Machine-learning estimates (not calculations).

We ran ML-r2SCAN+rVV10 on the (11-2) surface of monoclinic K2HgSe2 [No. 12] and found that its surface energy per unit area is 0.3 J/m2.

We ran ML-r2SCAN+rVV10 on the (010) surface of monoclinic Li2BeSiO4 [No. 7] and found that its surface energy per unit area is 1.1 J/m2.

When the (11-20) surface of Ra2FeNpO6 [R3c] is calculated with ML-r2SCAN+U, the surface energy per unit area is 0.9 J/m2.

When the (211) surface of cubic Y3AlC [No. 221] is calculated with ML-r2SCAN+rVV10, the surface energy per unit area is 1.6 J/m2.

When the (101) surface of orthorhombic La5Co2Si4 [No. 65] is calculated with ML-r²SCAN, the surface energy per unit area is 1.0 J/m2.

When the (100) surface of orthorhombic ErOsB4 [No. 55] is calculated with ML-r²SCAN, the surface energy per unit area is 2.9 J/m2.

When the (110) surface of cubic LaIn3 [No. 221] is calculated with ML-r²SCAN, the surface energy per unit area is 0.8 J/m2.

When the (10-10) surface of trigonal Cs2PtAs2S6 [No. 147] is calculated with ML-r2SCAN+rVV10, the surface energy per unit area is 0.3 J/m2.